Machine-learning estimates, not calculations

| crystal | theory | remark | work of separation [J/m²] |
|---|---|---|---|
| Fd-3m Bi2Ir2O7(111) on R-3m Y2C(0001) | ML-r2SCAN+rVV10 | - | 5.21 |
| Zr(0001) on MgF2(101) (rutile structure) | ML-r2SCAN+rVV10 | this method failed a lab check: a work of adhesion's change between two substrates | 1.17 |
| NbIr (100) grown on V₃Sb (110) | ML-r2SCAN+rVV10 | - | 6.49 |
| Fm-3m Cu(111) on R-3m GaGeTe(0001) | ML-r2SCAN+rVV10 | this method failed a lab check: work of separation | 0.68 |
| YbIn (111) grown on Cu (111) | ML-r2SCAN+rVV10 | - | 2.6 |
| R32 Ni3S2(01-12) on Cmcm HfSi2(021) | ML-r2SCAN+rVV10 | - | 2.86 |
| MgO₂H₂ (0001) grown on RbYS₂ (112̄0) | ML-r2SCAN+rVV10 | - | 0.5 |
| ScRh₃ (100) grown on orthorhombic CsPbBr₃ (010) | ML-r2SCAN+rVV10 | this method failed a lab check: work of separation | 1.41 |
| R-3m PtCoO2(0001) on C2/m NbAs2(10-1) | ML-r2SCAN+rVV10 | - | 3.99 |
| Mg₂Si (111) grown on SrIn₂O₄ (100) | ML-r2SCAN+rVV10 | - | 1.99 |
| BiNbO₄ (010) grown on SnSe₂ (0001) | ML-r2SCAN+rVV10 | - | 0.23 |
| YbPd (110) grown on Mo₃Si (100) | ML-r2SCAN+rVV10 | - | 3.13 |
| Ni₂Si (100) grown on Gd₃GaO₆ (110) | ML-r2SCAN+rVV10 | this method failed a lab check: work of separation | 1.4 |
| P63/mmc Nb2GaC(0001) on P-3m1 HfS2(0001) | ML-r2SCAN+rVV10 | this method failed a lab check: work of separation | 2.23 |
| TaSi₂ (101̄1) grown on LaSb (100) | ML-r2SCAN+rVV10 | - | 1.63 |
| V₂C (110) grown on Yb (100) | ML-r2SCAN+rVV10 | - | 2.55 |
| Zr₅Si₃ (101̄0) grown on K₂HgO₂ (001) | ML-r2SCAN+rVV10 | this method failed a lab check: work of separation | 2.93 |
| RuAl (110) grown on RuB₂ (100) | ML-r2SCAN+rVV10 | - | 4.96 |
| Pt₂Si₃ (0001) grown on SiO₂ (001) [P4₁2₁2] | ML-r2SCAN+rVV10 | this method failed a lab check: work of separation | 2.03 |
| 6H SiC (0001)B grown on AlN (0001)B | ML-r2SCAN+rVV10 | - | 3.5 |
| SrPd₂ (110) grown on Pd₃Sn (110) | ML-r2SCAN+rVV10 | - | 3.16 |
| TiAlN₂ (001) [rock salt (100)] grown on Ge₄As₂Te₇ (0001) | ML-r2SCAN+rVV10 | this method failed a lab check: work of separation | 1.08 |
| AuSn (101̄0) grown on Ca (100) | ML-r2SCAN+rVV10 | - | 2.22 |
| Fe (110) in contact with YB₆ (111) (calcium hexaboride structure) | ML-r2SCAN+rVV10 | this method has passed no lab check, and failed one on pairs that react | 3.15 |